Learned estimates of DFT results for materials that may not exist

Formula	Symmetry	System	Method	Remark	Result
Pm-3m TbHg(110) on P2/c YTaO4(001)	-	-	ML-r2SCAN+rVV10	this method failed a lab check	work of separation 1.57 J/m²
(SiO₂)₀.₅₉₂(B₂O₃)₀.₂₈₉(Lu₂O₃)₀.₁₂ glass	-	-	ML-DFT-r2SCAN	a learned potential made the glass	static dielectric constant 5.37
Al₂SiAs₂Se₂	No. 111	-	ML-r2SCAN+rVV10	-	mean electron effective mass 0.34 electron masses
MnTlCsO₄	No. 164	-	ML-DFT-HSE06	-	predicted band gap 2.99 eV
Nb₂₈As₂₈Te₂₆Se₁₈ glass	-	-	ML-DFT-r2SCAN	a learned potential made the glass	static dielectric constant 19.1
Ga₂O₃(10-10) slab	No. 189	from the bulk band edges	ML-r2SCAN+U	-	ionization potential 7.79 eV
CuLaS₂	No. 62	Cuᵢ	ML-DFT-HSE06	further charges may be stable	transition level above valence band (+1/0) 2.41 eV
Ni₄SiO₆	No. 51	-	ML-r2SCAN+U+rVV10	-	mean electron effective mass 3.9 electron masses